Approximate values from a learned model for known or invented materials.

At the ML-r2SCAN+rVV10 level, amorphous Ta29Se56S15 (remark: a learned potential made the glass) shows a density of 6.76 g/cm³.
At the ML-r2SCAN+rVV10 level, GeNb2MoS6 [Pnma, #62] shows a mean electron effective mass of 0.97 electron masses.
At the ML-r2SCAN+rVV10 level, C4H2O3Cl2 [Pnnm, #58] shows a shear modulus of 7.2 GPa.
According to ML-RPBE, the Cu9Hg6Ir2Rh4(101) surface [Fddd, #70] has an adsorption energy of OOH by RPBE of 3.64 eV.
At the ML-r2SCAN+D4 level, Bi4SeS5 [P21/m] shows a shear modulus of 14.9 GPa.
According to ML-r2SCAN with HSE06 band edges, Ag vacancy in Ag2HgSnSe4 [I-4] (in the growth that favours it most) (remark: further charges may be stable) has a formation energy with Fermi level in mid gap of 0.45 eV.
At the ML-HSE06 level, the (010) surface of Zn3In2Te6 [Cm] (from the bulk band edges) shows an ionization potential of 5.38 eV.
At the ML-HSE06+SOC level, the interface of In0.3125Al0.3125Ga0.375As0.625Sb0.375 with In0.3125Al0.125Ga0.5625As0.625P0.375 on Ge(001) (remark: this method failed a lab check) shows a hole barrier from the first layer into the second of 0.68 eV.
At the ML-r²SCAN level, the Tc2IrN(11-20) surface [P-6m2, #187] shows a surface energy of 2.90 J/m².
At the ML-r2SCAN+rVV10 level, hexagonal Ti2AlN(0001)/tetragonal CuGaS2(110), fit 2 (remark: this method failed a lab check) shows a work of separation of 3.14 J/m².
According to ML-HSE06, Ge4H8CuN2S6 [P21/c, #14] has a predicted band gap of 2.37 eV.
According to ML-r2SCAN+rVV10, amorphous As9Te45Se46 (remark: a learned potential made the glass) has a Young's modulus of 16.4 GPa.